Estimates, from a fitted model

# ML-estimated energy gap [eV]; ML-estimated volume per atom V₀ [Å³ per atom]; ML-estimated formation enthalpy [eV per atom]; ML-estimated modulus of compression [GPa]
Rb2Hg2PtI8 = 1.94 40 -0.72 12.3
AgCd2BSe4 = 1.75 23 -0.42 59
In0.8Ga0.2Sb = 0.24 33 -0.15 48.6
P21/m Zn0.05Mg0.95BiClO2 = 3.67 17.5 -2.0 47.8
Pnma YYbO3 = 4.35 13.5 -3.9 155
RbSc5Cd4Se12 = 1.55 26 -1.4 47.0
I-42d Cu0.176Li0.704Ag0.1InTe2 = 1.27 31 -0.58 30.2
Ga1.2Li1.6Se1.4 = 1.78 19.5 -1.0 38.2
ZnHg2.25Cd0.75S2Cl4 = 2.63 25 -0.9 28.6
CaAl5O3F11 = 9.41 10.4 -3.9 119
Al0.7Y0.3N = 4.10 11.9 -1.6 158
FeCSNCl = 2.84 18.1 -0.28 26.1
Ba2Mg0.65Zn0.35P2 = 1.30 29 -1.1 41.3
K1.5Tl0.5PdSe10 = 1.47 28 -0.34 18.9
H1.94O0.06 = 12.70 11.9 -0.01 1.26
Na3B7S12 = 3.13 19.6 -0.72 21.3
Na2ZnGe2O4.5S1.5 = 3.91 16.2 -1.7 49.2
Fe5Lu6Mn3O30Sm6 = 1.60 12.2 -3.1 165
Tl2.94Cs0.06VSe4 = 1.36 29 -0.53 25.3
LaRbTiO4 = 4.15 15.0 -3.3 88
Cs0.94Rb0.06MnBr3 = 4.29 33 -1.6 14.5
Eu2ScBiSe6 = 0.66 26 -1.5 56
Cs2Sr2(SO4)3 = 7.24 16.8 -2.3 31.2
Tl3Nb2As0.9Sb0.1S11 = 1.74 25 -0.55 24.5
Cs4Sr0.8Pb0.2F6 = 7.49 26 -3.1 23.9
ZnTe0.97S0.03 = 2.22 28 -0.62 51
Sr3Se4 = 1.89 29 -1.9 41.9
Rb2CeCrP5O17 = 3.21 14.5 -2.7 46.9
Ca0.5Cu0.5AgAs = 0.52 19.1 -0.42 67
Sc0.3Yb1.7Si2O7 = 4.12 12.3 -3.5 153
Li2Ca0.6Cd0.4SiO4 = 5.53 10.8 -2.8 89
Eu1.8Sr0.2BIN2 = 1.92 22 -1.5 48.4